1. monoclinic VHP2O7 (space group P21, No. 4): ML-r2SCAN+U valence-band separation Ev1 − Ev2 within the VBM spin channel 0.010 eV
2. Mn3Fe2Ge3 (space group P63/mcm), (10-11) surface: ML-r2SCAN meta-GGA mean tensile surface stress (τ11 + τ22)/2 1.19 N/m
3. tetragonal LaCo2GeP (space group I4mm, No. 107): ML-r2SCAN meta-GGA d(log moment)/d(log volume) 0.99
4. monoclinic Mn2Sn4B3W3 (space group P2/c, No. 13): ML-r2SCAN meta-GGA transverse speed of sound 2.53 km/s
5. CsLiHfS3 (space group P1): ML-r2SCAN+rVV10 shifted to the HSE06 gap predicted absorption onset energy minus bandgap 0.161 eV
6. orthorhombic K6NaLi2Ag3Se6 (space group Cmc21, No. 36): ML-r2SCAN with spin–orbit coupling r2SCAN band gap with spin-orbit coupling 1.68 eV
7. tetragonal Mg3Co2Ag8Mo (space group I4/mmm, No. 139): ML-r2SCAN meta-GGA imaginary dielectric function ε2 (interband only) at 1.5 eV 27.1
8. rhombohedral Li3ScTe3 (space group R-3, No. 148): ML-r2SCAN meta-GGA predicted dE_g/d ln V 1.43 eV
9. monoclinic MgNiBr2N2O12 (space group C2/c, No. 15): ML-r2SCAN meta-GGA mean-field transition temperature TMF 11.1 K
10. HfRb5N6 (space group C2/m): ML-r2SCAN meta-GGA lowest plasmon energy ħω_pl 0.9 eV
11. C12H12Cl4N2O2Pu (space group P-1): ML-r2SCAN+rVV10 Young modulus 16.5 GPa
12. tetragonal IrScNi6 (space group P4/mmm, No. 123): ML-r2SCAN meta-GGA reflectance at 633 nm 63.1 %